crystal & theory & remark & estimated Tauc optical gap [eV] \\
\hline
a-Al$_{0.56}$K$_{0.2}$Si$_{0.16}$Ca$_{0.08}$O$_{1.34}$ & ML-r²SCAN with HSE06's shift & a learned potential made the glass; this method failed a lab check & 5.55 \\